α-NaFeO2-type KErSe2 (calculated at 300 K) was studied in ML-r2SCAN+rVV10, where its phonon frequency at which cumulative κ_lat reaches 90% of the total equals 113 cm-1.

Within ML-r2SCAN with spin–orbit coupling, RbSr2Sb3O10 (P4/mmm) is found to have a valence-band spin splitting Δv of 0.0 meV.